We study NpI$_{4}$, whose ML-estimated heat of formation is -1.11 eV/atom.
We study P$_{2}$PuRu$_{2}$, whose ML-estimated atomic volume is 15.4 Å³.